Approximate values: calculated results with some random noise added.

Note on Mg in place of Ge or Si at the interface of Ge on Si(110) (1.59×10¹⁴ per cm²): segregation energy (from the interior of Si) with approximate r2SCAN meta-GGA is -0.96 eV.
With the approximate HSE06 hybrid DFT functional, the segregation energy (from the interior of Ge) for C substituting for Ge or Si at the Ge/Si(110) heterointerface (1.59×10¹⁴ per cm²) works out to about -0.3 eV.
Approximate r2SCAN meta-GGA puts the segregation energy (from the interior of GaN) for a substitutional Sc impurity (Ga or In site) at the In0.25Ga0.75N/GaN(0001) interface (0.95×10¹⁴ per cm²) (remark: a nearly equal site gives another shift) at 0.00 eV.
Property: segregation energy (from the interior of Si0.5Ge0.5); system: Si0.5Ge0.5 on Ge(001) with a substitutional In impurity (Ge or Si site) at the interface (0.78×10¹⁴ per cm²) (remark: the alloy is an ordered stand-in); approximate r2SCAN meta-GGA value: -0.14 eV.
For an interfacial Zn_Ge or Zn_Si defect in the Si0.5Ge0.5/Si(001) heterostructure (1.69×10¹⁴ per cm²) (remark: the alloy is an ordered stand-in), the segregation energy (from the interior of Si) expected from approximate r2SCAN meta-GGA is about -0.33 eV.
